Surrogate-model predictions

{"formula": "C", "sg": "Fd-3m", "case": "Al_C-Ni_i complex", "xc": "surrogate HSE06", "binding energy for Al_C(-1) + Ni_i(0) → Al_C–Ni_i(-1) [eV]": 0.63}
{"formula": "4H-SiC", "case": "Au occupying one Si site immediately neighbouring the N interstitial", "xc": "estimated HSE06", "binding energy (attraction positive) for Au_Si(-1) + N_i(0) → Au_Si–N_i(-1) [eV]": 1.57}
{"formula": "zincite (ZnO)", "case": "nearest-neighbor pair of a K interstitial and a missing O atom", "xc": "estimated HSE06", "E_B (neutral) [eV]": 0.17}
{"formula": "rhombohedral LaAlO3", "case": "W substituting for La paired with a H interstitial", "xc": "ML-HSE06", "charge-conserving binding energy for W_La(+1) + H_i(+1) → W_La–H_i(+2) [eV]": 0.49}
{"formula": "rutile TiO2", "sg": "P42/mnm", "case": "complex of In substituting for Ti and a Mn atom at an interstitial site", "xc": "surrogate HSE06", "remark": "shallow levels aren't counted", "transition level above valence band (+1/0) [eV]": 2.41}
{"formula": "baddeleyite-type HfO2", "case": "Na on Hf's site next to Sc on Hf's site", "xc": "estimated HSE06", "binding energy (attraction positive) for Na_Hf(-1) + Sc_Hf(-1) → Na_Hf–Sc_Hf(-2) [eV]": 0.21}
{"formula": "wurtzite GaN", "case": "In on Ga's site next to Re on Ga's site", "xc": "estimated HSE06", "binding energy (positive if they attract) (Fermi level at the conduction band's bottom) [eV]": 0.04}
{"formula": "germanium", "case": "As occupying one Ge site next to an extra Cr atom between lattice sites", "xc": "ML-estimated HSE06", "energy released by the reaction As_Ge(+1) + Cr_i(+1) → As_Ge–Cr_i(+2) [eV]": -0.18}
{"formula": "α-Al2O3", "sg": "R-3c", "case": "C on Al's site next to S on O's site", "xc": "estimated HSE06", "binding energy (attraction positive) for C_Al(0) + S_O(0) → C_Al–S_O(0) [eV]": 1.99}
{"formula": "rock-salt MgO", "case": "Al_Mg-Co_i pair", "xc": "ML-predicted HSE06", "equilibrium binding energy at the valence band's top [eV]": -1.04}
{"formula": "zinc-blende GaAs", "case": "Mg on Ga's site next to Mg on Ga's site", "xc": "estimated HSE06", "binding energy of the complex formed via Mg_Ga(-1) + Mg_Ga(-1) → Mg_Ga–Mg_Ga(-2) [eV]": -0.32}
{"formula": "zinc-blende InP", "case": "C interstitial beside a Li_In substitution", "xc": "ML-predicted HSE06", "remark": "shallow levels aren't counted", "+2/0 thermodynamic level (from VBM) [eV]": 0.2}
{"formula": "bixbyite Sc2O3", "case": "nearest-neighbour pair of the S-on-O substitution and an extra F atom between lattice sites", "xc": "ML-predicted HSE06", "remark": "shallow levels aren't counted", "+3/+1 thermodynamic level (from VBM) [eV]": 1.58}
{"formula": "HfSiO4", "case": "interstitial Mn, q = +2, zircon-type", "xc": "ML-predicted r2SCAN", "long-range migration barrier [eV]": 0.41}
{"formula": "HfZrO4", "sg": "Pc", "case": "first-neighbour pair formed by substitutional Al on the Hf site and the V_O defect, an ordered alloy", "xc": "estimated HSE06", "remark": "shallow levels aren't counted", "0/-1 ionization level above the VBM [eV]": 4.37}
{"formula": "beta-Si3N4", "case": "Ga_Si substitutional defect immediately neighbouring Li substituting for Si", "xc": "estimated HSE06", "remark": "shallow levels aren't counted", "+1/0 thermodynamic level below the CBM [eV]": 5.6}
{"formula": "Si2N2O", "sg": "Cmc21", "case": "As on O's site next to interstitial Cl", "xc": "estimated HSE06", "remark": "shallow levels aren't counted", "+1/0 level relative to the VBM [eV]": 1.87}
{"formula": "diamond cubic Si", "case": "Au occupying one Si site and Au on the Si sublattice side by side", "xc": "estimated HSE06", "remark": "shallow levels aren't counted", "transition level above valence band (-1/-2) [eV]": 0.98}
{"formula": "La2O3", "sg": "P-3m1", "case": "K_La bound to a nearest-neighbour La vacancy carrying total charge -5, hexagonal", "xc": "surrogate r2SCAN", "long-range migration barrier [eV]": 1.88}
{"formula": "ZrO2", "case": "interstitially diffusing Zn with charge +2, tetragonal", "xc": "estimated r2SCAN", "migration energy [eV]": 1.67}
{"formula": "wurtzite AlN", "case": "0 state of diffusing C interstitials", "xc": "ML-estimated r2SCAN", "kinetic barrier to long-range diffusion [eV]": 1.67}
{"formula": "zircon (ZrSiO4)", "case": "1NN complex of an extra Ni atom between lattice sites with one Zr atom in an interstitial position", "xc": "ML-HSE06", "defect-pair binding energy for Ni_i(0) + Zr_i(+2) → Ni_i–Zr_i(+2) [eV]": 0.77}
{"formula": "ceria (CeO2)", "sg": "Fm-3m", "case": "Mn at a Ce site next to N replacing an O atom", "xc": "estimated HSE06", "remark": "shallow levels aren't counted", "charge transition level (+3/+2) below the conduction band minimum [eV]": 2.01}
{"formula": "bulk 2H-MoS2", "case": "complex of an I atom occupying a S site and substitutional P on the Mo sublattice", "xc": "surrogate HSE06", "binding energy in the neutral charge state [eV]": 1.93}